Predictions of a model fitted to DFT for possibly hypothetical materials

SnRhAgS$_{4}$ (space group Imma), (1 2 0) slab by ML-r²SCAN+rVV10 => valence band maximum below the vacuum level 5.40 eV
ferroelectric orthorhombic HfO$_{2}$ (210)/Ba$_{3}$GeO (010) heterojunction by ML-r²SCAN+rVV10 with HSE06 band edges => valence band offset (HfO$_{2}$ relative to Ba$_{3}$GeO) -4.65 eV
Be$_{2}$MgS$_{3}$ (space group P3m1) by ML-r²SCAN+rVV10 => estimated band gap 3.15 eV
MgCrO4 (space group C2/m) by ML-DFT-HSE06 => estimated band gap 3.93 eV